Neural-network predictions for real and hypothetical materials (not simulated directly).

MnCs2Br2F2 [#12] by ML-r2SCAN+U+rVV10 shifted to the HSE06 gap => threshold energy for direct absorption of 10 per micrometer 6.2 eV
MgCo3(CO3)4 [#148] by ML-r2SCAN shifted to the HSE06 gap => threshold energy for direct absorption of 10 per micrometer 5.8 eV
C2H9N4O4PS [#2] by ML-r2SCAN+rVV10 shifted to the HSE06 gap => threshold energy for direct absorption of 10 per micrometer 4.9 eV
CsK3Na2As2 [#156] by ML-r2SCAN+rVV10 shifted to the HSE06 gap => threshold energy for direct absorption of 10 per micrometer 1.9 eV